Provenance: each value below was estimated by a machine-learned model emulating the named method, and none was calculated or measured. Some random noise has been added.

What does ML-estimated r2SCAN meta-GGA give for the relaxed work of adhesion of the Ir (001)/rock salt-structured TiN (001) boundary decorated with 5.0e14 atoms/cm² of C (remark: not checked against measurements)? about 1.1 J/m2.
Property: binding energy (isolated defects minus complex) for neutral defects; system: a $\mathrm{B_{i}}$-$\mathrm{Na_{i}}$ pair in zinc-blende GeSi (an ordered alloy); ML-estimated HSE06 hybrid DFT value: 1.2 eV.
The table lists the ML-estimated HSE06 hybrid DFT Eb (neutral defects, positive = bound) for a Co atom occupying an Al lattice site adjacent to a H atom occupying an As lattice site in zincblende AlAs (F-43m, cubic) as 0.5 eV.
Next is a single As atom replacing Si at the interface that Si (111) forms with IrGe (remark: an idealized interface), where ML-estimated r2SCAN meta-GGA puts the segregation energy (best interface site versus semiconductor bulk, negative values favour pile-up) at about 0.2 eV.
Going by ML-estimated r2SCAN+rVV10, the relaxed interfacial work of separation for In (101) on ZrO$_{2}$ (101) (tetragonal zirconia type) with H impurities at 8.8e14 cm⁻² between them (remark: this method failed a lab check: a work of adhesion's change between two substrates) should be 0.5 J/m2.
The table lists the ML-estimated HSE06 hybrid DFT association energy for neutral pair from neutral constituents (energy cost of separating the pair) for a pair made of a Cl substitutional on S and a H interstitial defect in molybdenite (MoS₂) (P6₃/mmc) as 0.63 eV.
The predicted E<sub>b</sub> for neutral pair from neutral constituents (positive means attraction) for a pair made of an interstitial Co atom and a substitutional Sr impurity at the Si site in zinc blende Si<sub>0.5</sub>Ge<sub>0.5</sub> (ordered arrangement of the alloy atoms), using ML-estimated HSE06 hybrid DFT, is 1.77 eV.
The ML-estimated r2SCAN meta-GGA dopant segregation energy (best interface site relative to the semiconductor interior, negative if the interface is preferred) for the Zr_i defect in the interfacial region of Rh$_{2}$Si/Si (111) (remark: an idealized interface) is -3.34 eV.
ML-estimated HSE06 hybrid DFT binding energy of the complex (isolated defects minus complex) for neutral defects for nitrogen in an interstitial position adjacent to an iron substitutional on zirconium (N_i–Fe_Zr) in monoclinic ZrO2 (#14): 2.5 eV.
The value we adopt for the ML-estimated r2SCAN meta-GGA dopant segregation energy of interstitial vanadium at the buried interface of Pt (fcc)-covered Si (110) (remark: an idealized interface) is about -1.75 eV.
For a dopant-vacancy complex of composition GeSe2V in silicon (remark: all defects neutral), the ML-estimated HSE06 hybrid DFT total binding energy is 6.1 eV.
